Please note that all values here are machine-learned estimates of the indicated method's results, not actual calculations or measurements. Some random noise has been added.

Next is the Ca_Si substitutional defect in the first coordination shell of an extra S atom between lattice sites in silicon, where ML-estimated HSE06 puts the neutral-pair binding energy at 2.4 eV.
Based on ML-estimated r2SCAN, the segregation energy (dopant energy at the best interface site minus that inside the semiconductor) for the Mo interstitial located at the Si(110)/Sb boundary (remark: an idealized interface) is estimated at about -0.4 eV.
With the ML-estimated r2SCAN functional, the interfacial dopant segregation energy for a single N atom replacing Si at the buried interface of Ti3Pt5-covered Si(110) (remark: an idealized interface) works out to -1.84 eV.
Result for the ZrMo2/Si(111) heterointerface hosting an interstitial Zn atom (remark: an idealized interface), ML-estimated r2SCAN level, best-site segregation energy (interface minus semiconductor interior): -1.0 eV.
Question: For the 1NN complex of one Fe atom in an interstitial position with Ca at a site normally held by Ge in germanium, what is the complex binding energy (sum of the two neutral formation energies minus that of the neutral pair) in ML-estimated HSE06? Answer: 2.0 eV.
For the segregation energy (dopant energy at the best interface site minus that inside the semiconductor) for one Li atom in an interstitial position at the interface that Si(001) forms with Os (remark: an idealized interface), the ML-estimated r2SCAN value is -1.3 eV.
Going by ML-estimated HSE06, the binding energy (neutral pair relative to its separate neutral parts, positive if bound) for the Cl-on-Si substitution as a nearest neighbour of the Sc_i defect in silicon should be about 2.55 eV.
System: an interface between Zr5Si3 and Ge(110) containing the Nb interstitial (remark: an idealized interface); functional: ML-estimated r2SCAN; bulk-to-interface transfer energy (dopant energy at the best interface site minus that in the semiconductor): -3.53 eV.
Based on ML-estimated r2SCAN, the interfacial segregation energy for an interface between LaGe (relaxed from COD 7222537) and Ge(110) containing the Mo_i defect (remark: an idealized interface) is estimated at about -1.7 eV.
Using ML-estimated HSE06, we find that the pair stabilization energy (energy saved by combining two neutral defects into a neutral complex) for O substituting for Ge and substitutional Sr on the Ge site in adjacent positions in the SiGe lattice is about 3.5 eV.
Evaluating the capture energy (drop in energy on adding one neutral interstitial to the neutral cluster) for the complex formed when the F interstitial joins the dopant-decorated vacancy InV in silicon with ML-estimated HSE06 gives 2.3 eV.
The pair binding energy (energy of the isolated neutral defects minus that of the neutral pair) that ML-estimated HSE06 assigns to a vacancy left by a missing Cd atom directly beside the Si-on-Te substitution in CdTe is about 1.33 eV.
In the ML-estimated r2SCAN description of a film of Sn(100) on AlF3(11-20) (rhombohedral trifluoride structure) with S at 3.9 atoms per nm² at the interface (remark: not checked against measurements), the work of adhesion (energy per area to part the interface into relaxed surfaces, leaving the impurity where the energy is lower) is 0.15 J/m².
The segregation energy (final minus initial energy as the dopant leaves the semiconductor interior for the best interface site) for Mg on the Ge sublattice where LaGe meets Ge(110) (remark: an idealized interface), according to ML-estimated r2SCAN, is about -1.59 eV.
The pairing energy (isolated neutral defects minus neutral pair, positive if bound) that ML-estimated HSE06 assigns to the nearest-neighbour configuration of Sr on the Zr sublattice and one Co atom in an interstitial position in monoclinic ZrO2 is 5.19 eV.
